Machine-learning estimates (not calculations)

At the ML-r2SCAN+rVV10 level, melt-quenched amorphous B67N16O7Sn10 (mass density 2.915 g cm⁻³) (remark: a learned potential made the glass) shows a tensile modulus of 346 GPa. According to ML-r2SCAN+rVV10, melt-quenched amorphous Ge38Se10Si31Te21 (remark: a learned potential made the glass) has a tensile modulus of 51 GPa. According to ML-r2SCAN+rVV10, amorphous Zn44B28Ag18In10 oxide (remark: a learned potential made the glass) has a tensile modulus of 74 GPa. At the ML-r2SCAN+rVV10 level, amorphous Si13Ge17Te70 (remark: a learned potential made the glass) shows a tensile modulus of 19 GPa. At the ML-r2SCAN+rVV10 level, a-In2O3-WO3-ZnO-Ga2O3 (molar ratio 30.1:37:26:6.8) (remark: a learned potential made the glass) shows a tensile modulus of 79 GPa. At the ML-r2SCAN+rVV10 level, melt-quenched amorphous Ge24Se8Si13Te55 (remark: a learned potential made the glass) shows a tensile modulus of 20 GPa. At the ML-r2SCAN+rVV10 level, melt-quenched amorphous Ga24Ge35Se41 (remark: a learned potential made the glass) shows a tensile modulus of 51 GPa. At the ML-r2SCAN+rVV10 level, melt-quenched amorphous Al42La34Se24 (remark: a learned potential made the glass) shows a tensile modulus of 59 GPa.